Estimated by a model fitted to DFT

- YF3, As atom at an interstitial site in charge state +3, orthorhombic: ML-predicted r2SCAN activation energy for migration 1.74 eV
- wurtzite GaN (P63mc), extra, interstitial Cr atom beside Si on the Ga site: ML-estimated HSE06 binding energy (positive if they attract) (Si_Ga(+1) + Cr_i(+1) → Si_Ga–Cr_i(+2)) -0.38 eV
- β-Si3N4, single Ca atom replacing Si and the H interstitial side by side: estimated HSE06 (remark: shallow levels aren't counted) transition level for +1/0 relative to the VBM 0.65 eV
- silicon, F_Si-Si_i complex: ML-predicted HSE06 binding energy of the complex formed via F_Si(0) + Si_i(0) → F_Si–Si_i(0) 4.17 eV
- HfSiO4 (I41/amd), Lu_Hf-Sn_Hf complex: surrogate HSE06 binding energy for E_F pinned at the conduction band's bottom -0.51 eV
- MgO (Fm-3m), nearest-neighbour configuration of Cl occupying one O site and a single Al atom replacing Mg: estimated HSE06 binding energy, neutral complex from neutral partners 0.34 eV
- HfO2 (Pca21), Be at a Hf site paired with a H interstitial: ML-estimated HSE06 (remark: shallow levels aren't counted) transition level above valence band (-1/-3) 4.69 eV
- SiGe, ordered as zinc blende (the real alloy is random), As_Ge-Cu_i pair: ML-predicted HSE06 binding energy with pair and constituents neutral 0.77 eV
- α-Al2O3 (R-3c), 1NN complex of a single Ag atom replacing Al with the Sn_Al substitutional defect: ML-estimated HSE06 binding energy (positive if they attract) (between neutral defects) 5.35 eV
- quartz-type GeO2, W_Ge-H_i complex: ML-estimated HSE06 complex binding energy for total charge +2 -0.49 eV
- zinc-blende GaAs, Hf interstitial in the 0 charge state: ML-r2SCAN long-range migration barrier 1.58 eV
- bixbyite In2O3, Sc_In-V_In complex: estimated HSE06 reaction energy gain for Sc_In(0) + v_In(+1) → Sc_In–v_In(+1) 0.47 eV
- beta-Ga2O3 (C2/m), nearest-neighbour configuration of a single Cu interstitial and a single Si atom replacing Ga: ML-estimated HSE06 energy released by the reaction Si_Ga(+1) + Cu_i(-1) → Si_Ga–Cu_i(0) 0.66 eV
- fluorite-type CoSi2, Re_Si bound to a nearest-neighbour Si vacancy: ML-predicted r2SCAN energy barrier for diffusion (excluding formation) 2.41 eV
- diamond, K replacing a C atom next to Mg on the C site: ML-HSE06 (remark: shallow levels aren't counted) +2/+1 level, VBM-referenced 0.52 eV
- YOF, Br atom at an interstitial site in charge state +1, rhombohedral: ML-predicted r2SCAN energy barrier for diffusion (excluding formation) 1.23 eV